Estimates, from a fitted model

SrLi2I4 has an ML-estimated melting temperature of 640 kelvin at room temperature. Gd0.75Al0.25S1.01O0.015 has an ML-estimated melting temperature of 2100 kelvin at room temperature. Br6EuRb3 has an ML-estimated melting temperature of 860 kelvin at room temperature. Ta4Tl2O11 has an ML-estimated melting temperature of 2800 kelvin at room temperature. lead(IV) bromide (PbBr4) (P21/c) has an ML-estimated melting temperature of 290 kelvin at room temperature.